Properties predicted by machine learning for real and hypothetical materials (not simulated directly).

HfAs (P-6m2) by ML-r2SCAN meta-GGA -> hydrostatic bulk modulus 134 GPa
Ni₂CrSn₃(PO₄)₆ (P1) by ML-r²SCAN+U -> hydrostatic bulk modulus 124 GPa